{"formula": "Rb6HfCu2Te3I18", "sg": "I4/mmm", "xc": "ML-r²SCAN+rVV10", "elastic shear modulus [GPa]": 7.7}
{"formula": "Ag2Mg10Sr", "sg": "No. 69", "xc": "ML-DFT-r2SCAN", "elastic shear modulus [GPa]": 22.4}